Estimates, from a fitted model

Columns: ML-estimated heat conductivity [W/m·K]; ML-estimated melting temperature T_m [K]
Nb₄CeP₁₂ 4.82 1692
NiNb₃B₃ 32.8 2488
Al₁₂Co₄Nd 16.1 1522
Al₂BaBS₆ 1.12 1316
TiY₅ 8.4 1499
W₀.₀₆Ir₀.₉₄ 68 2593
ZnEr₂Te₄ 1.17 1495
TeBr₂ 0.97 495
CrSiSe₃ 1.96 1204
TaNiSn 10.8 1605
YbAu1.98Pd0.02 16.8 1509
TaZn3Tl3Se7 0.52 1096
NdB₃Pb₄O₁₀ 1.12 1307
BaCa2Bi2 2.23 1544
Li3P0.9As0.1O4 4.02 1380
Fe₂Na₃F₉ 2.83 960